Surrogate-model predictions (not calculations):

We ran ML-r2SCAN on Cd in Ni at 550 K and found that its free energy of segregation to grain boundaries is -0.73 eV.
When the (001) surface of ScAg2BiTe2S2 (P-4m2) is calculated with an ML model of the study of adsorption in HSE06+D4 (starting from r²SCAN's structures), the adsorption energy of H by HSE06+D4 is 0.96 eV.
We ran ML-r²SCAN+rVV10 on amorphous Al69Mg31 oxide (remark: a learned potential made the glass) and found that its formation energy is -3.15 eV/atom.
We ran ML-r²SCAN with HSE06 band edges on an Er₅Ga₃ contact to AlN(101̄0) (remark: this method failed a lab check; 4f levels left out) and found that its electron barrier is 2.34 eV.
We ran ML-r²SCAN+rVV10 on monoclinic Sn₂GeH₈F₄ (P2₁/c, No. 14) and found that its energy of formation is -0.89 eV/atom.
We ran ML-r²SCAN+rVV10 on hexagonal Si₂C₃H₆Cl₄ (P6̄m2, No. 187) and found that its mean electron mass is 0.95 m_e.
We ran ML-r2SCAN on the (010) surface of CuHf2O5 (P212121) (from the bulk band edges) and found that its ionization energy is 6.56 eV.
When rhombohedral Nd₅Hf₃N₈ (R3̄m, No. 166) is calculated with ML-r2SCAN (remark: 4f levels left out), the estimated band gap is 0.00 eV.
We ran ML-r2SCAN on the (321) surface of NbGaSn2 (I-42d) and found that its adsorption energy of OOH by r2SCAN is 2.65 eV.
We ran ML-r²SCAN with HSE06 band edges on the Se vacancy in orthorhombic Be₂CdSe₂S (Cmc2₁, No. 36) (remark: further charges may be stable) and found that its transition level above valence band (0/-1) is 3.04 eV.
When orthorhombic Lu₈I₂₀ClF₃ (Pnma, No. 62) is calculated with ML-r2SCAN, the bulk modulus is 10.6 GPa.
We ran ML-r2SCAN on triclinic Mg₆Cd₁₁SnSe₆S₁₂ (P1̄, No. 2) and found that its electronic permittivity by r2SCAN is 5.56.